Calculated results with some random noise added

{"compound": "monoclinic HfO2", "system": "F atom occupying an O site beside Ba replacing a Hf atom", "method": "approximate HSE06", "remark": "the host may rearrange around Ba_Hf–F_O(+2); a lower state of Ba_Hf–F_O(+2) may be missing; the host may rearrange around Ba_Hf–F_O(+1)", "location of ε(+2/+1) above the valence band edge [eV]": 0.97}
{"compound": "zinc-blende AlAs", "system": "1NN complex of O at a site normally held by As with the As monovacancy", "method": "approximate HSE06", "remark": "the host may rearrange around O_As–v_As(+1); the host may rearrange around O_As–v_As(0); O_As–v_As can rearrange into a lower defect", "ε(+1/0) referenced to the valence band edge [eV]": 0.78}
{"compound": "crystalline InGaZnO4, with Ga and Zn ordered in rows", "system": "V_In defect and Al on the Zn sublattice side by side", "method": "approximate HSE06", "remark": "Al_Zn–v_In can rearrange into a lower defect", "-1/-2 level, VBM-referenced [eV]": 1.61}
{"compound": "diamond", "system": "Ge occupying one C site and a single Ge atom replacing C side by side", "method": "approximate HSE06", "location of ε(+1/0) above the valence band edge [eV]": 0.54}
{"compound": "α-SnO", "space_group": "P4/nmm", "system": "Ga on the Sn site", "method": "approximate HSE06", "ε(0/-1) − E_V [eV]": -0.19}
{"compound": "Cu2O", "space_group": "Pn-3m", "system": "substitutional nitrogen on the oxygen sublattice next to a vacancy on the oxygen site", "method": "approximate HSE06", "remark": "at or just beyond a band edge in HSE06", "transition level above valence band (+1/0) [eV]": -0.38}
{"compound": "β-Ga2O3", "system": "Ga monovacancy directly beside substitutional Be on the Ga site", "method": "approximate HSE06", "remark": "Be_Ga–v_Ga(0) can rearrange into a lower defect; Be_Ga–v_Ga can rearrange into a lower defect", "(0/-2) level measured from the valence band maximum [eV]": 2.31}
{"compound": "zinc-blende ZnS", "space_group": "F-43m", "system": "silver atom occupying a zinc site", "method": "approximate HSE06", "0/-1 thermodynamic level (from VBM) [eV]": 1.12}
{"compound": "monoclinic ZrO2", "system": "Sc substituting for Zr with a single Si atom replacing Zr as its nearest neighbour", "method": "approximate HSE06", "transition level above valence band (0/-1) [eV]": 1.07}
{"compound": "Hf0.5Zr0.5O2 in hafnia's polar orthorhombic form, with Hf and Zr in alternate (001) planes", "system": "substitutional Ti on the Hf site adjacent to a single Al atom replacing Zr", "method": "approximate HSE06", "-2/-3 thermodynamic level (from VBM) [eV]": 4.96}
{"compound": "α-Al2O3", "space_group": "R-3c", "system": "chlorine at an oxygen site paired with chlorine at an oxygen site", "method": "approximate HSE06", "transition level above valence band (+2/0) [eV]": 6.69}
{"compound": "hexagonal La2O3", "system": "aluminum replacing a lanthanum atom paired with a Zr_La substitution", "method": "approximate HSE06", "+1/-1 charge-state transition energy above the VBM [eV]": 4.76}
{"compound": "bixbyite Y2O3", "system": "F on O's site next to Hf on Y's site", "method": "approximate HSE06", "location of ε(-1/-2) above the valence band edge [eV]": 5.58}
{"compound": "hafnon (HfSiO4)", "system": "P on Si's site next to interstitial H", "method": "approximate HSE06", "remark": "some electrons of P_Si–H_i(-4) may be the host's own", "E(-2/-4) − E_VBM [eV]": 6.88}
{"compound": "wurtzite GaN", "system": "Ge substituting for Ga next to Li on the Ga site", "method": "approximate HSE06", "(+1/0) level measured from the valence band maximum [eV]": -0.13}
{"compound": "wurtzite AlN", "system": "B at an Al site next to a N interstitial", "method": "approximate HSE06", "remark": "the host may rearrange around B_Al–N_i(-3); B_Al–N_i(-3) may not be converged", "transition level for -1/-3 relative to the VBM [eV]": 5.17}
{"compound": "alpha-quartz GeO2", "system": "Al occupying one Ge site and Y substituting for Ge on neighbouring sites", "method": "approximate HSE06", "remark": "Al_Ge–Y_Ge can rearrange into a lower defect", "E(-1/-2) − E_VBM [eV]": 3.12}
{"compound": "zinc-blende GaAs", "system": "tellurium at an arsenic site beside gallium on the arsenic site", "method": "approximate HSE06", "+1/0 ionization level above the VBM [eV]": 0.42}
{"compound": "sinoite (Si2N2O)", "system": "Al_Si-P_Si complex", "method": "approximate HSE06", "ε(+1/0) − E_V [eV]": -0.28}
{"compound": "4H-SiC", "system": "1NN complex of the Si_C substitutional defect with a single Sc atom replacing Si", "method": "approximate HSE06", "+3/+1 ionization level above the VBM [eV]": 0.81}
{"compound": "diamond cubic Si", "space_group": "Fd-3m", "system": "nearest-neighbor pair of a Ni interstitial and a S atom occupying a Si site", "method": "approximate HSE06", "remark": "S_Si–Ni_i(-1) has rearranged away from the named sites; S_Si–Ni_i(-2) has rearranged away from the named sites; at or just beyond a band edge in HSE06", "transition level for -1/-2 relative to the VBM [eV]": 1.56}